Task: estimate the ML-r²SCAN+rVV10 result for C20H28Ag2N4O10S2 (P-1, triclinic).
Answer: bulk modulus 19.4 GPa